Surrogate-model predictions

K on Hf's site next to a vacancy of Hf in monoclinic HfO2 (space group P21/c) was studied in surrogate HSE06 hybrid DFT (remark: shallow levels aren't counted), where its (1-/3-) thermodynamic transition level above the valence band edge equals 2.04 eV.
The complex formed by a copper interstitial and a copper interstitial (Cu<sub>i</sub>–Cu<sub>i</sub>) in β-gallia was studied in surrogate HSE06 hybrid DFT (remark: shallow levels aren't counted), where its (2+/0) thermodynamic transition level above the valence band edge equals 3.58 eV.